Estimated by a model fitted to DFT

Crystal, Space group, System, Theory, Remark, Result
monoclinic HfO2, -, F on O's site next to La on Hf's site, estimated HSE06, shallow levels aren't counted, E(+1/0) − E_VBM 0.51 eV
diamond-cubic Ge, -, C_i interstitial next to a Ni_i interstitial, surrogate HSE06, -, Fermi-level-dependent binding energy at the conduction band's bottom 0.77 eV
4H-SiC, -, Cl on C's site next to Ti on Si's site, ML-estimated HSE06, shallow levels aren't counted, transition level above valence band (+2/+1) 2.09 eV
Ga2O3, C2/m, "Pd migration by the interstitial mechanism, β-phase, charge +1", ML-estimated r2SCAN, -, long-range migration barrier 0.28 eV
"zircon, ZrSiO4", -, As on O's site next to La on Zr's site, estimated HSE06, -, binding energy of the neutral pair 2.78 eV
bulk 2H-WS2, -, Al replacing a W atom paired with O replacing a S atom, estimated HSE06, -, energy released by the reaction Al_W(-2) + O_S(0) → Al_W–O_S(-2) 0.35 eV
zinc-blende InP, F-43m, S_P-Ti_In pair, ML-estimated HSE06, -, binding energy (positive if they attract) (S_P(+1) + Ti_In(+1) → S_P–Ti_In(+2)) -0.5 eV
zinc-blende GaSb, F-43m, "nearest-neighbor pair of an extra, interstitial lithium atom and germanium substituting for gallium", ML-estimated HSE06, -, binding energy with the Fermi level at the valence band's top -0.26 eV